Surrogate-model predictions

## Fm-3m RbF(100) on Fm-3m RbCl(110)
ML-r2SCAN+rVV10 results
interfacial work of separation: 0.24 J m-2

## P6/mmm NdGa₂ (101̄2) on a Fm3̄m NaCl (100) substrate
ML-r2SCAN+rVV10 results
remark: this method failed a lab check: work of separation
interfacial work of separation: 0.53 J m-2

## Fm3̄m VH₂ (110) on a Fd3̄m LaNi₂ (110) substrate
ML-r2SCAN+rVV10 results
interfacial work of separation: 2.78 J m-2

## Pnma SrCaSn (001) on a P4/nmm SnO (001) substrate
ML-r2SCAN+rVV10 results
interfacial work of separation: 0.47 J m-2

## Al(001) on NiGe(210) (MnP structure)
ML-r2SCAN+rVV10 results
remark: this method has passed no lab check, and failed one on pairs that react
interfacial work of separation: 2.26 J m-2

## I-43d Th3P4(110) on R-3m KDyS2(10-14)
ML-r2SCAN+rVV10 results
interfacial work of separation: 0.82 J m-2

## Fm3̄m Co₂FeAl (111) on an I4̄2d AgAlSe₂ (110) substrate
ML-r2SCAN+rVV10 results
remark: this method failed a lab check: work of separation
interfacial work of separation: 2 J m-2

## P4/mmm SrNb₄O₆ (001) on a P6₃/mmc LiO (101̄2) substrate
ML-r2SCAN+rVV10 results
remark: this method failed a lab check: work of separation
interfacial work of separation: 1.53 J m-2